the Cr₂MnO₄(110) surface in P4₁22, no. 91 was studied in ML-r²SCAN+U, where its ionization energy equals 4.63 eV.

Within ML-r²SCAN, the MoN₃Rb₃(041) surface in Cmcm, no. 63 is found to have an ionization energy of 1.86 eV.